Machine-learning estimates, not calculations

Within ML-predicted r2SCAN+rVV10, the YPt2(100) [Fd-3m]/Rb2Se(110) [Fm-3m] interface (remark: this method failed a lab check: work of separation) is found to have a work of separation of 1.16 J/m².
Within ML-predicted r2SCAN+rVV10, the TiSb2(101) [I4/mcm]/Pd3Sn(110) [Pm-3m] interface is found to have a work of separation of 2.68 J/m².
Within ML-predicted r2SCAN+rVV10, Pm-3m FeCo(110) on Fm-3m Na2O(110) (remark: this method failed a lab check: work of separation) is found to have a work of separation of 1.37 J/m².
the TmTl(100) [Pm-3m]/YScO3(100) [Pnma] interface was studied in ML-predicted r2SCAN+rVV10 (remark: this method failed a lab check: work of separation), where its work of separation equals 2.02 J/m².
the PbSe(100) [Fm-3m]/RbTbSe2(0001) [R-3m] interface was studied in ML-predicted r2SCAN+rVV10, where its work of separation equals 0.24 J/m².
the SnS2(0001) [P-3m1]/YNiSb(110) [F-43m] interface was studied in ML-predicted r2SCAN+rVV10, where its work of separation equals 1.25 J/m².
Within ML-predicted r2SCAN+rVV10, the TaNi2(112) [I4/mmm]/TmAu(100) [Pm-3m] interface is found to have a work of separation of 3.57 J/m².
Within ML-predicted r2SCAN+rVV10, the Pt3Si(10-1) [C2/m]/ScPt3(110) [Pm-3m] interface is found to have a work of separation of 3.74 J/m².
the TaAs(103) [I41md]/RbHoSe2(10-14) [R-3m] interface was studied in ML-predicted r2SCAN+rVV10 (remark: this method failed a lab check: work of separation), where its work of separation equals 0.45 J/m².
the Cu6Sn5(100) [C2/c]/FeNi3(110) [Pm-3m] interface was studied in ML-predicted r2SCAN+rVV10, where its work of separation equals 3.17 J/m².
the AlTi4N3(0001) [P63/mmc]/RbTmS2(0001) [R-3m] interface was studied in ML-predicted r2SCAN+rVV10 (remark: this method failed a lab check: work of separation), where its work of separation equals 0.4 J/m².
Within ML-predicted r2SCAN+rVV10, P63/m Nb3S4(10-10) on P6/mmm BaAg5(11-21) is found to have a work of separation of 1.39 J/m².
Within ML-predicted r2SCAN+rVV10, R-3m PtCoO2(0001) on P63/mmc Mo2GaC(0001) is found to have a work of separation of 6.86 J/m².
Within ML-predicted r2SCAN+rVV10, Fd-3m Mg2GeO4(111) on Pnma SrCO3(001) is found to have a work of separation of 1.52 J/m².
Within ML-predicted r2SCAN+rVV10, the W(100) [Im-3m]/Nb2Se(001) [C2/m] interface is found to have a work of separation of 2.9 J/m².
Within ML-predicted r2SCAN+rVV10, the PrPt2(110) [Fd-3m]/Cs2O(10-14) [R-3m] interface (remark: this method failed a lab check: work of separation) is found to have a work of separation of 1.44 J/m².
P21/m PbTi3O7(001) on P4mm PbTiO3(100) was studied in ML-predicted r2SCAN+rVV10, where its work of separation equals 1.45 J/m².
the YPd3(111) [Pm-3m]/MnPS3(001) [C2/m] interface was studied in ML-predicted r2SCAN+rVV10 (remark: this method failed a lab check: work of separation), where its work of separation equals 1.37 J/m².
Within ML-predicted r2SCAN+rVV10, the Ba3SiO5(112) [I4/mcm]/Cu3VS4(110) [P-43m] interface is found to have a work of separation of 1.2 J/m².
Pmmn Cu3Al(100) on P6/mmm LaCu2(10-11) was studied in ML-predicted r2SCAN+rVV10, where its work of separation equals 2.47 J/m².
the Sb(01-15) [R-3m]/BN(0001) [P63/mmc] interface was studied in ML-predicted r2SCAN+rVV10 (remark: this method failed a lab check: work of separation), where its work of separation equals 0.24 J/m².
Within ML-predicted r2SCAN+rVV10, the MgSiN2(100) [Pna21]/Ca2ZnN2(110) [I4/mmm] interface is found to have a work of separation of 1.2 J/m².
the Al(110) [Fm-3m]/SrTl(110) [Pm-3m] interface was studied in ML-predicted r2SCAN+rVV10, where its work of separation equals 1.71 J/m².
Within ML-predicted r2SCAN+rVV10, the BaI2(001) [Pnma]/InSe(0001) [P-6m2] interface is found to have a work of separation of 0.2 J/m².
Within ML-predicted r2SCAN+rVV10, the Y2Si2O7(110) [C2/m]/Cu3TaSe4(110) [P-43m] interface is found to have a work of separation of 0.62 J/m².
the Pb(111) [Fm-3m]/SiC(100) [F-43m] interface was studied in ML-predicted r2SCAN+rVV10 (remark: this method failed a lab check: work of separation), where its work of separation equals 2.69 J/m².
Pd(001) on Ti-ended Ti3AlC2(0001) (312 MAX structure) was studied in ML-predicted r2SCAN+rVV10 (remark: this method has passed no lab check, and failed one on pairs that react), where its work of separation equals 5.76 J/m².
Cmcm ZrSi(111) on Fd-3m LiZn(100) was studied in ML-predicted r2SCAN+rVV10, where its work of separation equals 1.84 J/m².
Within ML-predicted r2SCAN+rVV10, P6/mmm FeSn(0001) on I41/amd Sn(110) is found to have a work of separation of 2.29 J/m².
the Co2FeGa(100) [Fm-3m]/FePt(100) [P4/mmm] interface was studied in ML-predicted r2SCAN+rVV10, where its work of separation equals 5.87 J/m².
Within ML-predicted r2SCAN+rVV10, Pm-3m NbRh3(110) on I-42d MgGeP2(100) (remark: this method failed a lab check: work of separation) is found to have a work of separation of 3.37 J/m².
Within ML-predicted r2SCAN+rVV10, the TiB2(0001) [P6/mmm]/SrO2(001) [I4/mmm] interface (remark: this method failed a lab check: work of separation) is found to have a work of separation of 7.88 J/m².